Estimated by a model fitted to DFT

Calculations on B(01-12) [R-3m] on top of BN(100) [F-43m] with ML-r2SCAN+rVV10 yield a work of interfacial separation of 3.7 J/m². With ML-r2SCAN+rVV10, we obtain for RbF(100) [Fm-3m] on top of Rb3AuO(110) [Pm-3m] a work of interfacial separation of 0.2 J/m². Calculations on ZrH2(101) [I4/mmm] on top of Cu2CdGeTe4(001) [I-42m] with ML-r2SCAN+rVV10 (remark: this method failed a lab check: work of separation) yield a work of interfacial separation of 1.2 J/m². Calculations on In(101) [I4/mmm] on top of V3Ge(111) [Pm-3n] with ML-r2SCAN+rVV10 yield a work of interfacial separation of 2.8 J/m². Calculations on Ir2Si(010) [Pnma] on top of TiSe(10-10) [P63/mmc] with ML-r2SCAN+rVV10 yield a work of interfacial separation of 2.3 J/m². Calculations on Fd-3m YPt2(110) on Pm-3n Nb3Pt(100) with ML-r2SCAN+rVV10 yield a work of interfacial separation of 4.1 J/m². With ML-r2SCAN+rVV10, we obtain for LaS(100) [Fm-3m] on top of LiCl(100) [Fm-3m] (remark: this method failed a lab check: work of separation) a work of interfacial separation of 0.5 J/m². With ML-r2SCAN+rVV10, we obtain for Pnma GeS(100) on R-3m Bi4Te3(10-14) a work of interfacial separation of 0.3 J/m².